Surrogate-model predictions

With ML-hybrid DFT (HSE06), we obtain for Cu<sub>i</sub> migration in bixbyite Y<sub>2</sub>O<sub>3</sub> (q=+2) a migration barrier of 0.88 eV.

With ML-estimated DFT (r2SCAN), we obtain for Ta-vacancy-assisted migration of Ta-site Be in bcc Ta a migration barrier of 0.95 eV.

With ML-hybrid DFT (HSE06), we obtain for the H-Fe pair (H<sub>i</sub>–Fe<sub>i</sub>) in wurtzite GaN (P6<sub>3</sub>mc) (remark: shallow levels aren't counted) a donor level (0/1+) above E<sub>v</sub> of 2.36 eV.

With ML-estimated hybrid DFT (HSE06), we obtain for a pair made of the vanadium interstitial and P at the O position in wurtzite ZnO (P6<sub>3</sub>mc) an E<sub>b</sub> for P<sub>O</sub><sup>1-</sup> + vanadium<sub>i</sub><sup>1+</sup> ⇌ (P<sub>O</sub>-vanadium<sub>i</sub>)<sup>0</sup> (energy cost of separating the pair) of 1.08 eV.

With ML-estimated hybrid DFT (HSE06), we obtain for the H-C pair (H<sub>i</sub>–C<sub>i</sub>) in diamond-cubic Ge an E<sub>b</sub> for C<sub>i</sub><sup>0</sup> + H<sub>i</sub><sup>1+</sup> ⇌ (C<sub>i</sub>-H<sub>i</sub>)<sup>1+</sup> (energy cost of separating the pair) of 1.91 eV.

With ML-hybrid DFT (HSE06), we obtain for the Re-Nb pair (Re<sub>Al</sub>–Nb<sub>Al</sub>) in 2H-AlN an E<sub>b</sub> for Nb<sub>Al</sub><sup>2+</sup> + Re<sub>Al</sub><sup>1+</sup> ⇌ (Nb<sub>Al</sub>-Re<sub>Al</sub>)<sup>3+</sup> (energy cost of separating the pair) of -0.75 eV.

Calculations on P on O's site next to Zr on Ge's site in rutile GeO2 (P42/mnm) with estimated hybrid DFT (HSE06) yield an E<sub>b</sub> for neutral defects (energy cost of separating the pair) of -0.28 eV.

With surrogate hybrid DFT (HSE06), we obtain for the Sn-Fe pair (Sn<sub>Si</sub>–Fe<sub>Si</sub>) in α-quartz SiO<sub>2</sub> (P3<sub>2</sub>21) an E<sub>b</sub> for p-type limit, E<sub>F</sub> = E<sub>v</sub> (energy cost of separating the pair) of 0.17 eV.

With estimated hybrid DFT (HSE06), we obtain for the W-Cl pair (W<sub>Mo</sub>–Cl<sub>S</sub>) in 2H-MoS<sub>2</sub> (P6<sub>3</sub>/mmc) an E<sub>b</sub> for neutral defects (energy cost of separating the pair) of 0.06 eV.

Calculations on P on Si's site next to interstitial Be in ZrSiO4 (I41/amd) with estimated hybrid DFT (HSE06) (remark: shallow levels aren't counted) yield a transition level (1-/1+) above E<sub>v</sub> of 5.29 eV.

Calculations on Ge on Hf's site next to Mn on Zr's site in HfZrO4 (Pc) (an ordered alloy) with surrogate hybrid DFT (HSE06) yield an E<sub>b</sub> for Ge<sub>Hf</sub><sup>0</sup> + Mn<sub>Zr</sub><sup>0</sup> ⇌ (Ge<sub>Hf</sub>-Mn<sub>Zr</sub>)<sup>0</sup> (energy cost of separating the pair) of 0.2 eV.

Calculations on the Co-Pd pair (Co<sub>i</sub>–Pd<sub>C</sub>) in cubic diamond (C) with ML-estimated hybrid DFT (HSE06) yield an E<sub>b</sub> for E<sub>F</sub> = E<sub>v</sub> + E<sub>g</sub>/2 (energy cost of separating the pair) of 2.41 eV.